1. Y2Zr3Sc4C4N2 (R-3m): ML-DFT (r2SCAN) bulk modulus B 114 GPa
2. YCuSe2 (P21/c): ML-r²SCAN+rVV10 direction-averaged phonon thermal conductivity of the isotopically pure crystal at 300 K from the Boltzmann transport equation with r2SCAN 1.5 W/(m·K)
3. gadolinium fluorosulfide (GdSF) (P4/nmm): ML-DFT (r2SCAN) optical dielectric constant 5.6
4. amorphous Ge39As5Al12Te44: an ML model of a learned potential density 5.1 g/cm3
5. TiSi2–GaSb(100) interface: ML-DFT (r2SCAN) areal energy density of the interface 1.3 J/m^2
6. glassy Ta0.59Ti0.31Si0.1O2.295: ML-DFT (r2SCAN) (remark: a learned potential made the glass) DC dielectric constant 19
7. monolayer ZrNCl supported on ZrSiTe: ML-r²SCAN+rVV10 unrelaxed work of adhesion 0.2 J/m^2
8. BaIn2TiSe6 (P-1): ML-r²SCANh (remark: without LO-TO splitting) maximum zone-center phonon frequency (no LO-TO splitting) 286 1/cm